Machine-learning estimates, not calculations

SiC (F-43m), diffusing Mn interstitials carrying total charge +3, 3C by surrogate r2SCAN => migration barrier 3.23 eV
θ-Al2O3, N interstitial with charge +1 by ML-HSE06 => energy barrier for diffusion (excluding formation) 1.47 eV
monoclinic HfO2, substitutional Li on the Hf site and substitutional S on the O site side by side by ML-estimated HSE06 => binding energy (positive if they attract) (Li_Hf(-3) + S_O(0) → Li_Hf–S_O(-3)) 1.13 eV
hexagonal La2O3, interstitial Cl atoms [+1] by estimated r2SCAN => energy barrier for diffusion (excluding formation) 1.13 eV
In0.5Ga0.5As, with In and Ga in alternate (001) planes (the real alloy is mostly random), Y at an In site beside W on the In site by ML-HSE06 (remark: shallow levels aren't counted) => ε(+3/+2) referenced to the valence band edge 0.05 eV
HfZrO4 (Pc), Ti substituting for Zr beside substitutional Sb on the Zr sublattice, an ordered alloy by ML-HSE06 (remark: shallow levels aren't counted) => transition level above valence band (-3/-4) 5.54 eV
β-Ga2O3, Mg substituting for Ga beside a La atom occupying a Ga site by ML-estimated HSE06 => charge-neutral pair binding energy 0.38 eV
bixbyite In2O3 (Ia-3), As_O-Nb_In complex by estimated HSE06 => binding energy (positive if they attract) (Fermi level at mid-gap) -0.56 eV